Formula	Space group	Method	Mean electron mass [m_e]
NaSmAs4O12	P21/c	ML-DFT-r2SCAN	0.52
K4NdV3O12	Im-3m	ML-DFT-r2SCAN	3.6
Na2LiNbO4	P2/c	ML-HSE06 with spin-orbit coupling where it matters, over all directions	2.38
Li2CuSbSe4	C2	ML-DFT-r2SCAN	0.41